formula; space group; case; functional; remark; result
a-S0.89As0.11; -; -; ML-HSE06; a learned potential made the glass; estimated gap without tail states 3.12 eV
Ti5NIr2; P-4m2; -; ML-r2SCAN; -; formation energy -1.07 eV/atom
O3SiSr; P-1, no. 2; lithium on the strontium site (Li_Sr); ML-HSE06; further charges may be stable; transition level above valence band (0/-1) 0.84 eV
In6NdPrTe4; Cmcm, no. 63; -; ML-r2SCAN+rVV10; -; formation energy -0.74 eV/atom
H6NaSr2Tc; P2_1, no. 4; -; ML-r2SCAN; -; formation energy -0.46 eV/atom
amorphous Bi59Al41 oxide; -; -; ML-r2SCAN with HSE06's shift; "a learned potential made the glass; this method failed a lab check"; estimated Tauc gap 3.43 eV
a-Zn0.42W0.32Zr0.26O1.9; -; -; ML-r2SCAN+rVV10; a learned potential made the glass; density 5.93 g/cm³
amorphous SiO2/HfO2 with an oxide layer of 75% Nb and 25% Ti; -; -; ML-r2SCAN; "a learned potential made the glass; this method failed a lab check; the HfO2 is largely crystalline"; threshold shift -0.199 V
B3C2P5Si10; Pna2_1, no. 33; at 300 K; ML-r2SCAN; -; isotopically pure lattice thermal conductivity 90 W/(m K)
O3PbS; Pnma, no. 62; -; ML-r2SCAN; -; formation energy -1.38 eV/atom
Ag2NiO14U4Zn; P1, no. 1; -; ML-r2SCAN; -; hole mass 15.2 m_e
Ra2Zn3TeMoO11; Ia-3; at 300 K; ML-r2SCAN; -; isotopically pure lattice thermal conductivity 1.79 W/(m K)
Be0.9Lu0.1O1.05/4H-SiC interface; -; -; ML-r2SCAN with hybrid band edges; "a learned potential made the glass; this method failed a lab check"; electron barrier 1.70 eV
HfN2Tc (201) surface; Pnma, no. 62; -; ML-r2SCAN; -; work function 3.79 eV
N2NbZr3 (001) surface; Amm2, no. 38; -; ML-r2SCAN; -; surface energy 2.31 J/m2
a-In0.61Ge0.39O1.7; -; -; ML-r2SCAN+rVV10; a learned potential made the glass; formation energy -1.77 eV/atom
Ti4Ga3Al; Pmmm; (001) surface; ML-r2SCAN; -; work function 4.08 eV
Nb3O7Cl; Pnma; (001) surface; ML-RPBE; -; adsorption energy of H by RPBE 0.37 eV
Al9Ca6GaPt20Zn3; P31m, no. 157; -; ML-r2SCAN; -; formation energy -1.00 eV/atom
Ga5H5N5O7V2; P2_12_12_1, no. 19; -; ML-HSE06; -; estimated band gap 3.14 eV
Pb(001) on TaN-ended Ta2N(11−21) (ε-Fe2N structure); -; -; ML-r2SCAN+rVV10; this method failed a lab check; work of separation 1.84 J/m²
a-Y0.82La0.18Ox; -; -; ML-r2SCAN+rVV10; a learned potential made the glass; Young's modulus 102 GPa
post-perovskite CaPtO3 (110)/trigonal MgAl2C2 (0001); -; -; ML-r2SCAN+rVV10 with HSE06 band edges; -; valence offset (film less substrate) -0.84 eV
BiCaO6V; P-31c, no. 163; -; ML-r2SCAN; -; hole mass 5.7 m_e